Ga6Si5GeO11 (space group P4/n) | ML-r2SCAN meta-GGA (remark: without LO-TO splitting) | ω_max(Γ): 1001 cm^-1
Y2ZrS5 (space group Pnma) | ML-r2SCAN meta-GGA (remark: without LO-TO splitting) | ω_max(Γ): 362 cm^-1
AlInMgO2Se2 (space group P1) | ML-r2SCAN+rVV10 (remark: without LO-TO splitting) | ω_max(Γ): 722 cm^-1
Cd5OSe4 (space group I-4m2) | ML-r2SCAN+rVV10 (remark: without LO-TO splitting) | ω_max(Γ): 376 cm^-1
Mo3CsBr3Cl4 (space group P-31c) | ML-r2SCAN+U+rVV10 (remark: without LO-TO splitting) | ω_max(Γ): 350 cm^-1
Y2ErAlO6 (space group P21/c) | ML-r2SCAN meta-GGA (remark: without LO-TO splitting) | ω_max(Γ): 679 cm^-1
Cd2Ta2SrBa4O12 (space group P63/mmc) | ML-r2SCAN meta-GGA (remark: without LO-TO splitting) | ω_max(Γ): 821 cm^-1
TlBSe3 (space group Cc) | ML-r2SCAN meta-GGA (remark: without LO-TO splitting) | ω_max(Γ): 647 cm^-1
lead hexafluorozirconate (space group C2/m) | ML-r2SCAN meta-GGA (remark: without LO-TO splitting) | ω_max(Γ): 572 cm^-1
ZrSm2PbO7 (space group P4122) | ML-r2SCAN meta-GGA (remark: without LO-TO splitting) | ω_max(Γ): 696 cm^-1
SnHgBa2S2Se2 (space group C2) | ML-r2SCAN+rVV10 (remark: without LO-TO splitting) | ω_max(Γ): 292 cm^-1
TaPuNaRaF12 (space group P-1) | ML-r2SCAN0 (remark: without LO-TO splitting) | ω_max(Γ): 660 cm^-1
Ca2IrNbO6 (space group P21/c) | ML-r2SCAN meta-GGA (remark: without LO-TO splitting) | ω_max(Γ): 773 cm^-1
V5BiO10 (space group C2/m) | ML-r2SCAN+U (remark: without LO-TO splitting) | ω_max(Γ): 722 cm^-1
Si(IO3)4 (space group P-1) | ML-r2SCAN meta-GGA (remark: without LO-TO splitting) | ω_max(Γ): 911 cm^-1
GaNdGe2O7 (space group P21/c) | ML-HSE06 hybrid DFT (remark: without LO-TO splitting) | ω_max(Γ): 906 cm^-1